Values estimated by a neural network for materials that may not exist.

[ML-r2SCAN] a-SnS (remark: a learned potential made the glass): static relative permittivity = 24.8
[ML-r2SCAN] amorphous Si81B19 oxynitride with 22% N (remark: a learned potential made the glass): static relative permittivity = 4.43
[ML-r2SCAN] amorphous Sc30Al28Te26Ti16 oxide (remark: a learned potential made the glass): static relative permittivity = 16.5
[ML-r2SCAN] amorphous Hf49Ta32Ba19 oxide (remark: a learned potential made the glass): static relative permittivity = 16.9
[ML-r2SCAN] amorphous silicon-selenium-sulfur (11 at.% Si, 83 at.% Se and 6 at.% S) (remark: a learned potential made the glass): static relative permittivity = 7.10
[ML-r2SCAN] a-Mg32.1Al18.8O26.5N22.6 (remark: a learned potential made the glass): static relative permittivity = 10.5
[ML-r2SCAN] a-B-Nb-Ge-O (cation ratio B:Nb:Ge = 52:35:13) (remark: a learned potential made the glass): static relative permittivity = 9.0
[ML-r2SCAN] a-Ba45Mg10.6O22.2N22.2 (remark: a learned potential made the glass): static relative permittivity = 19.7
[ML-r2SCAN] amorphous germanium-arsenic-selenium (52 at.% Ge, 15 at.% As and 33 at.% Se) (remark: a learned potential made the glass): static relative permittivity = 20.6
[ML-r2SCAN] a-Hf-Si-Al-O (cation ratio Hf:Si:Al = 62:26:12) (remark: a learned potential made the glass): static relative permittivity = 12.7
[ML-r2SCAN] amorphous indium-germanium-selenium (29 at.% In, 17 at.% Ge and 54 at.% Se) (remark: a learned potential made the glass): static relative permittivity = 20.6
[ML-r2SCAN] non-crystalline Hf0.37Y0.26Si0.25Zr0.12OxNy (N/(N+O) = 0.49) (remark: a learned potential made the glass): static relative permittivity = 19.6
[ML-r2SCAN] amorphous silicon-oxygen-hydrogen (55 at.% Si, 11 at.% O and 34 at.% H, density 1.826 g/cm³) (remark: a learned potential made the glass): static relative permittivity = 7.8
[ML-r2SCAN] amorphous indium-germanium-arsenic-tellurium (16 at.% In, 7 at.% Ge, 27 at.% As and 50 at.% Te) (remark: a learned potential made the glass): static relative permittivity = 22.4
[ML-r2SCAN] amorphous As16S36Bi48 (remark: a learned potential made the glass): static relative permittivity = 28.6
[ML-r2SCAN] amorphous Sn49Zr29Nb22 oxide (remark: a learned potential made the glass): static relative permittivity = 18.0
[ML-r2SCAN] a-Hf-Sc-La-O (cation ratio Hf:Sc:La = 58:24:18) (remark: a learned potential made the glass): static relative permittivity = 20.7
[ML-r2SCAN] a-(Si0.51Ge0.49)O2 (remark: a learned potential made the glass): static relative permittivity = 4.56
[ML-r2SCAN] amorphous Ge66Mg18La16 oxide (remark: a learned potential made the glass): static relative permittivity = 10.9
[ML-r2SCAN] a-Zr23.8Hf11.7O51.6N12.9 (remark: a learned potential made the glass): static relative permittivity = 25.2
[ML-r2SCAN] a-Hf29.8Al5.3O59.7N5.2 (remark: a learned potential made the glass): static relative permittivity = 18.7
[ML-r2SCAN] a-Ta-Lu-O (cation ratio Ta:Lu = 72:28) (remark: a learned potential made the glass): static relative permittivity = 16.9
[ML-r2SCAN] a-(Si0.64Zr0.36)O2 (remark: a learned potential made the glass): static relative permittivity = 7.8
[ML-r2SCAN] a-Zr-Hf-La-Al-O (cation ratio Zr:Hf:La:Al = 35:31:26:8) (remark: a learned potential made the glass): static relative permittivity = 21.7
[ML-r2SCAN] a-(Si0.55Hf0.45)O2 (remark: a learned potential made the glass): static relative permittivity = 8.3
[ML-r2SCAN] a-W-Zn-Zr-O (cation ratio W:Zn:Zr = 52:29:19) (remark: a learned potential made the glass): static relative permittivity = 12.7
[ML-r2SCAN] amorphous Al/Zr-doped Na2O (12 cation % Al and 7 cation % Zr) (remark: a learned potential made the glass): static relative permittivity = 9.1
[ML-r2SCAN] a-Hf-Y-Ti-O (cation ratio Hf:Y:Ti = 54:28:18) (remark: a learned potential made the glass): static relative permittivity = 20.7
[ML-r2SCAN] amorphous Si32Zn25In25Mg18 oxide (remark: a learned potential made the glass): static relative permittivity = 10.0
[ML-r2SCAN] a-Hf-Nb-Ti-O (cation ratio Hf:Nb:Ti = 53:27:20) (remark: a learned potential made the glass): static relative permittivity = 21.6
[ML-r2SCAN] a-Zn-Ge-Hf-O (cation ratio Zn:Ge:Hf = 73:16:11) (remark: a learned potential made the glass): static relative permittivity = 13.1
[ML-r2SCAN] amorphous Ti48Ge40C12 oxide (remark: a learned potential made the glass): static relative permittivity = 12.2